Estimates from a network trained on simulations for real and hypothetical materials

Crystal	Space group	Case	Theory	Result
SnCuCa2	I4/mcm	-	ML-r²SCAN	magnon band width 225 meV
PbAl8Ca3O16	I213	for T = 300 K	ML-r²SCAN	median relaxation time of heat-carrying phonons 4.4 ps